amorphous Zr71La29 oxide; ML-r²SCAN+rVV10 (remark: a learned potential made the glass); mass per unit volume: 5.72 g/cm3
Co2 Cr1 Li1 (space group Fmm2); ML-DFT (r2SCAN); ħω_p: 2.91 eV
Ta$_{5}$Ge$_{3}$(110) (I4/mcm)/KLaO$_{2}$(10$\bar{1}$4) (R$\bar{3}$m); ML-r²SCAN+rVV10 with HSE06 band edges (remark: this method failed a lab check); Schottky barrier height for electrons: 0.93 eV
Li$_{2}$Te(111) (Fm$\bar{3}$m) on MoSe$_{2}$(0001) (P6$_{3}$/mmc), lattice match 2; ML-r²SCAN+rVV10 with HSE06 band edges; valence band offset ΔE$_{v}$ (positive if lower in MoSe$_{2}$): 0.60 eV
As1 Se14 Zr17 (space group Cmce); ML-DFT (r2SCAN); average linear thermal expansivity at T = 300 K: 9.7 ppm/K
Rb2BeMoO4 (space group I-4); ML-DFT (r2SCAN); E$_{form}$: -2.07 eV per atom
GaN–a-Sn$_{0.7}$Ti$_{0.3}$O$_{2}$ interface; ML-r²SCAN with hybrid band edges (remark: a learned potential made the glass; this method failed a lab check); electron tunneling barrier: -0.33 eV
amorphous P16Sb60Se24; ML-r²SCAN+D3 (remark: a learned potential made the glass); estimated bandgap without tail states: 1.00 eV
La12Y4Sc4Mn3Fe (space group R-3m); ML-DFT (r2SCAN); estimated energy band gap: 0.00 eV
amorphous Ag68Hf32 oxide; ML-DFT (r2SCAN) (remark: a learned potential made the glass); ε(0): 18.3
Au4 Pd8 Sc3 Zn6 (space group Cmmm); ML-DFT (r2SCAN); G: 43.7 GPa
O8 Rb1 Se2 Y1 (space group P$\bar{3}$); ML-r²SCANh (remark: without LO-TO splitting); highest Γ-point phonon frequency: 978 1/cm
Sc4B6O15 (space group R3); ML-hybrid DFT (HSE06); ε$_{∞}$: 2.91
tetragonal LiBO$_{2}$, $\mathrm{N_{O}}$; ML-r²SCAN with HSE06 band edges (remark: further charges may be stable); (+/0) donor level above the valence band: 1.81 eV
ZnTe/In0.1875Ga0.8125Sb on In0.375Al0.625As(001); ML-HSE06 + spin-orbit coupling (remark: this method failed a lab check); conduction band offset ΔE$_{c}$ (positive if lower in ZnTe): -0.64 eV
a-SiO$_{2}$/a-HfO$_{2}$ heterostructure with a ternary oxide interlayer of 75 cation% Nb and 25 cation% P; ML-DFT (r2SCAN) (remark: a learned potential made the glass; this method failed a lab check; the HfO2 is largely crystalline); ΔV$_{th}$: -0.325 V
MnFe3Co2Rh2 (space group Pn-3m); ML-DFT (r2SCAN); ħω_p: 5.13 eV
As1 Cl9 Fr5 I1 (space group R3m); ML-r²SCAN+rVV10; effective mass of electrons: 1.23 m_e
RuSi deposited on a-ZrO$_{2}$, with 7 interfacial O atoms per nm²; ML-DFT (r2SCAN) (remark: a learned potential made the glass); work of adhesion W$_{ad}$ for rigid separation: 3.07 J/m²
Ba1 Li1 S3 Y1 (space group P3$_{2}$21); ML-DFT (r2SCAN); G: 32.0 GPa
Mg9 Si5 (space group R32), magnesium vacancy ($\mathrm{V_{Mg}}$) diffusion, ion charge: 2, path: the easiest; ML-r²SCAN on a learned potential's paths; migration barrier: 0.38 eV
O5 Ru1 Sr2 (space group P4/nmm), 300 K; ML-DFT (r2SCAN); monoisotopic lattice thermal conductivity: 2.09 W/m·K
AlF3 (space group Fd-3m), Mn on Al's site; ML-r²SCAN+rVV10 with HSE06 band edges (remark: further charges may be stable); (0/−) acceptor level above the valence band: 5.78 eV
Zr2Al2O7 (space group Pnma); ML-DFT (r2SCAN); ε$_{∞}$: 4.22
Ag1 Au1 O2 (space group P2$_{1}$/c), $\mathrm{F_{O}}$; ML-r²SCAN with HSE06 band edges (remark: further charges may be stable); (0/−) acceptor level above the valence band: 1.24 eV
amorphous Si61Al31Sr8 oxide; ML-DFT (r2SCAN) (remark: a learned potential made the glass); estimated bandgap energy with band tails included: 4.57 eV
(001)-oriented B4 Cu4 Se7 Te1 surface (space group P1); ML-RPBE; E$_{ads}$ of OH (RPBE): 0.25 eV
C2 Hf1 P1 Ti4 (space group P$\bar{6}$m2); ML-DFT (r2SCAN); ħω_p: 3.03 eV
ScRh$_{3}$(100) (Pm$\bar{3}$m)/6H SiC(10$\bar{1}$0); ML-r²SCAN+rVV10 with HSE06 band edges (remark: this method failed a lab check); Schottky barrier height for electrons: 1.52 eV
CuPd(110) on NiSi2(110) (fluorite structure); ML-r²SCAN+rVV10 (remark: this method failed a lab check); reversible work per unit area to separate the interface into two free surfaces: 3.53 J/m²
Cd3TcO4 (space group P21/c); ML-hybrid DFT (HSE06); ε$_{∞}$: 6.86
Ga1 I1 O6 Sr1 (space group P$\bar{3}$1c); ML-DFT (r2SCAN); effective mass (holes): 9.8 m_e